amorphous barium tantalum oxide (Ta/(Ba+Ta) = 0.43) by ML-r2SCAN+rVV10 (remark: a learned potential made the glass) -> density 6.4 g/cm³
amorphous Mo-Ti-Zr (23 at.% Ti and 22 at.% Zr, balance Mo) by ML-r²SCAN (remark: a learned potential made the glass) -> density 7.8 g/cm³
amorphous strontium aluminum silicon oxide (Al/(Sr+Al+Si) = 0.32, Si/(Sr+Al+Si) = 0.3) by ML-r2SCAN+rVV10 (remark: a learned potential made the glass) -> density 3.4 g/cm³
amorphous Hf62Ge38 oxide by ML-r2SCAN+rVV10 (remark: a learned potential made the glass) -> density 7.4 g/cm³